Rough figures, taken from calculations and perturbed at random.

In this work, the segregation energy E_seg from the bulk for silicon contacted by amorphous Ti0.50Si0.50 (sample 2) with In in place of Si at site 4 of plane 4 (4 neighboring Si atoms) at the approximate HSE06+SOC level is -0.87 eV.
This section concerns In for Si in the film (site 1, with 3 Ti and 3 Si as neighbours) at a contact of amorphous Ti0.50Si0.50 on Si, sample 13, whose segregation energy E_seg from the bulk in approximate r2SCAN (VASP, relaxed, spin orbit: False) is -1.3 eV.
The value we adopt for the approximate r2SCAN (VASP, relaxed) segregation energy E_seg from the bulk of the Sb dopant occupying Si site 4 in plane 2 of an amorphous Co0.50Si0.50 contact to Si (1 Co and 4 Si nearest neighbors, sample 2) is -1.1 eV.
Question: For silicon contacted by amorphous Ti0.50Si0.50 (sample 14) with B in place of Si at site 1 of plane 2 (4 neighboring Si atoms), what is the segregation energy E_seg from the bulk in approximate r2SCAN (VASP, relaxed)? Answer: -0.52 eV.
Applied to the As-on-Si substitution with 6 Ti and 1 Si neighbours in the film of the a-Ti0.50Si0.50-on-Si contact (site 13, sample 8), approximate r2SCAN (VASP, relaxed) gives the segregation energy E_seg from the bulk as about -1.0 eV.
The approximate HSE06+SOC number for the segregation energy E_seg from the bulk of P in a void of the film (site 2, with 3 Hf and 5 Si as neighbours) at a contact of amorphous Hf0.50Si0.50 on Si, sample 3 (remark: the film changed) is -0.07 eV.
For Sn for Si in plane 2 (site 4, with 1 Ti and 4 Si as neighbours) at a contact of amorphous Ti0.50Si0.50 on Si, sample 15, the segregation energy E_seg from the bulk expected from approximate r2SCAN (VASP, relaxed, force limit: 0.01, spin orbit: False) is about -0.12 eV.
For the Sn dopant occupying Si site 4 in plane 2 of an amorphous Ti0.50Si0.50 contact to Si (1 Ti and 4 Si nearest neighbors, sample 15), we find the approximate r2SCAN (VASP, relaxed, force limit: 0.01, spin orbit: False) segregation energy E_seg from the bulk to be -0.05 eV.
Based on approximate HSE06+SOC, the segregation energy E_seg from the bulk for the As_Ge substitutional defect with 2 Ti, 2 Ge and 1 Si nearest neighbors at site 4 in plane 1 of Si0.5Ge0.5/a-Ti0.33(Si,Ge)0.67 interface sample 2 is estimated at -1.1 eV.
This section concerns Se for Si in plane 3 (site 1, with 2 Ge and 2 Si as neighbours) at a contact of amorphous Ti0.50(Si,Ge)0.50 on Si0.5Ge0.5, wide sample 1, whose segregation energy E_seg from the bulk in approximate r2SCAN (VASP, relaxed) is about -0.74 eV.
Approximate r2SCAN (VASP, relaxed) puts the segregation energy E_seg from the bulk for Sb for Si in plane 1 (site 4, with 2 Ni and 2 Si as neighbours) at a contact of amorphous Ni0.50Si0.50 on Si, sample 4 at about -0.91 eV.
Based on approximate HSE06+SOC, the segregation energy E_seg from the bulk for the Ga-on-Si substitution with 6 Ti and 2 Si neighbours in the film of the a-Ti0.50Si0.50-on-Si contact (site 4, sample 15) is estimated at -1.15 eV.
For the segregation energy E_seg from the bulk for silicon contacted by amorphous Ti0.50Si0.50 (sample 14) with B in place of Si at site 1 of plane 4 (4 neighboring Si atoms), the approximate r2SCAN (VASP, relaxed) value is about -0.8 eV.
